## NbRbO3 (R-3c, #167), (11-26) slab
ML-r²SCAN+rVV10 results
surface energy: 0.75 J/m2

## PdRb2H4 (P4_2/mnm, #136)
ML-DFT-r2SCAN results
electronic permittivity by r2SCAN: 2.68

## junction between In0.3125Al0.5Ga0.1875As and AlAsSb (Sb content 75%) on In0.25Al0.75Sb(110)
ML-HSE06 with spin–orbit coupling results
remark: this method failed a lab check
hole barrier from the first layer into the second: -0.11 eV

## Sn2Co21B6 (Fm-3m, #225), neutral Vac_Sn, at the Sn-rich extreme
ML-DFT-r2SCAN results
formation energy: 1.46 eV

## Si3As (C2/m, #12)
ML-DFT-r2SCAN results
bulk modulus: 41.8 GPa

## junction between InGaSb (In content 25%) and AlAs0.125P0.375Sb0.5 on In0.25Al0.75Sb(001)
ML-HSE06 with spin–orbit coupling results
remark: this method failed a lab check
hole barrier from the first layer into the second: 0.47 eV

## P19Si18Ti63 glass
ML-DFT-r2SCAN results
remark: a learned potential made the glass
formation energy: -0.74 eV/atom

## amorphous Si75B13Y12 oxide
ML-DFT-r2SCAN results
remark: a learned potential made the glass
static dielectric constant: 5.01

## cubic Li(110) on orthorhombic SiB3(110)
ML-r²SCAN+rVV10 results
remark: this method failed a lab check
work of separation: 2.32 J/m²

## amorphous Al20In61Sb10Se9
ML-r²SCAN+rVV10 results
remark: a learned potential made the glass
Young's modulus: 43.7 GPa

## SrSe (Fm-3m, #225), Se vacancy (Vac_Se) diffusion, ion charge: -2, path: the easiest
ML-HSE06 on a learned potential's paths results
migration barrier: 1.83 eV

## PaKSb2 (R-3m, #166)
ML-DFT-HSE06 results
electronic permittivity: 10.8

## Sr5As8 (C2/m, #12), Sr vacancy (Vac_Sr) diffusion, ion charge: 2, path: the easiest
ML-HSE06 on a learned potential's paths results
migration barrier: 1.20 eV

## Pd2Ga on 6H-SiC(0001)
ML-r²SCAN with HSE06 band edges results
remark: this method failed a lab check
electron barrier: 1.27 eV

## Ni2PtCu (Cmmm), (201) surface
ML-DFT-r2SCAN results
work function: 4.93 eV

## Ga6Sr4TeAs6O7 (P1, #1), (010) slab, from the bulk band edges
ML-DFT-HSE06 results
ionization potential: 4.50 eV

## Al3O3(BO3) (P63/m), interstitial O, in the growth that favours it most
ML-r²SCAN with HSE06 band edges results
remark: further charges may be stable
formation energy with Fermi level in mid gap: 2.41 eV

## ZnIn2Ni6As4 (R-3)
ML-DFT-r2SCAN results
plasma frequency: 3.37 eV

## BaLuTiBi3O9 (P-1), (010) surface, from the bulk band edges
ML-DFT-HSE06 results
ionization potential: 5.56 eV

## Au(001) on MgSiN2(010) (β-NaFeO2 structure)
ML-r²SCAN+rVV10 results
remark: this method failed a lab check
work of separation: 1.21 J/m²

## amorphous Si0.54Al0.26Ta0.2OxNy (N/(N+O) = 0.14)
ML-DFT-r2SCAN results
remark: a learned potential made the glass
predicted gap with tail states: 2.98 eV

## Pnma Sb2Se3(100) on Fm-3m MgS(100)
ML-r²SCAN+rVV10 results
remark: this method failed a lab check
work of separation: 0.26 J/m²

## amorphous As46Ge7Se35Te12
ML-DFT-HSE06 results
remark: a learned potential made the glass
predicted gap without tail states: 1.87 eV

## InFr3P2 (Ibam, #72)
ML-r²SCAN+rVV10 results
electron effective mass: 0.171 m_e